Approximate values: calculated results with some random noise added.

According to approximate r²SCAN+rVV10 with HSE06 band edges, the electron barrier for a film of orthorhombic CaAg(001) on hexagonal CaTa4O11(11-20) (remark: this method failed a lab check: a barrier's change between two metals on one substrate) equals about 0.81 eV.
Question: For substitutional Zn on Ge or Si sites at the Si0.5Ge0.5/Si(001) interface (0.84 × 10¹⁴ atoms per square centimeter) (remark: the alloy is an ordered stand-in), what is the segregation energy (from the interior of Si) in approximate r2SCAN? Answer: about -0.54 eV.
When F_i at the Si0.75Ge0.25/Si(001) heterointerface (0.84 × 10¹⁴ atoms per square centimeter) (remark: the alloy is an ordered stand-in) is treated with approximate r2SCAN, the segregation energy (from the interior of Si0.75Ge0.25) is about 0.0 eV.
For the metastable transition level below conduction band (+2/+1) for a substitutional O impurity at the As site neighboring a substitutional O impurity at the As site (O_As–O_As) in Al1 As1, the approximate HSE06 value is 1.60 eV.
For the hexagonal titanium diboride (0001)/hexagonal SrIn2P2(0001) interface (remark: this method failed a lab check: work of separation), the approximate r²SCAN+rVV10 work of separation is 2.73 J/m².
Question: For the Sc vacancy neighboring a substitutional Mg impurity at the Sc site (V_Sc–Mg_Sc) in cubic Sc2O3 (remark: Mg_Sc–v_Sc(-4) may not be converged), what is the metastable transition level above valence band (-3/-4) in approximate PBE0? Answer: 2.30 eV.
With exchange and correlation described by approximate r2SCAN, the top of the highest hop in which the guest moves for vacancy-mediated Pd diffusion on the Ta sublattice in bcc Ta (Im-3m) is about 1.06 eV.
The entry for Sn_Ge at the a-Ti0.50(Si,Ge)0.50/Si0.5Ge0.5 contact (plane 5, site 8, 1 Ge + 3 Si neighbours, wide sample 2) records the approximate r²SCAN (VASP, relaxed) shift of the electron barrier as -0.07 eV.
[approximate PBE0] The transition level above valence band (-1/-3) for a substitutional Sr impurity at the Zr site neighboring a substitutional La impurity at the Zr site (Sr_Zr–La_Zr) in monoclinic ZrO2 (P2_1/c) (remark: the host may rearrange around La_Zr–Sr_Zr(-1)) is 1.67 eV.
Checked the approximate HSE06+SOC electron barrier from the first layer into the second for an AlAs1−xSbx (x = 0.1875)/Zn0.5Cd0.5S0.9375Se0.0625 heterostructure, strained to Ge (110) (remark: this method failed a lab check: barrier for electrons) and got about -0.27 eV.
[approximate r²SCAN with HSE06 band edges] The electron barrier for a palladium monogermanide/Ga2AsSb(001) stack (remark: this method failed a lab check: a barrier's change between two contacts on one III–V crystal; this method failed a lab check: a barrier's change between two nitrides or other such compounds on Si or Ge) is 0.54 eV.
Estimated conduction offset (film less substrate) for the C-type dysprosium oxide (110)/orthorhombic scandium aluminate (001) interface (remark: 4f levels left out) (approximate r²SCAN+rVV10 with HSE06 band edges): -1.2 eV.
The approximate dielectric-dependent hybrid+SOC number for the hole barrier from the first layer into the second of BiInO3/Ba0.5Sr0.5ZrO3 on BiInO3(001) is about 1.09 eV.
According to approximate r2SCAN, the free energy of segregation to grain boundaries for calcium in rhodium at 800 K equals about -1.03 eV.
In the case of a (11-22) GB in ruthenium decorated with O in void 1 and missing both its loosely packed and its tightly packed Ru atom, the segregation energy per defect from approximate r²SCAN (VASP, on a learned potential's structure, cutoff ev: 450, mesh ang: 32, semicore: True) is about -1.1 eV.
Result for As on N's site next to Zn on Ga's site in wurtzite GaN (P63mc) (remark: As_N–Zn_Ga can rearrange into a lower defect), approximate r2SCAN level, lowest energy found relative to the nearest pair (charge -1, 4.54 Å apart): 0.20 eV.
Our approximate HSE06 estimate of the binding energy (positive if they attract) (Fermi level at the conduction band's bottom) for a substitutional Si impurity at the Hf site neighboring a substitutional Lu impurity at the Hf site (Si_Hf–Lu_Hf) in monoclinic HfO2 (P2_1/c) (remark: some electrons of Lu_Hf–Si_Hf(-3) may be the host's own; some electrons of Si_Hf(-2) may be the host's own) is -0.59 eV.
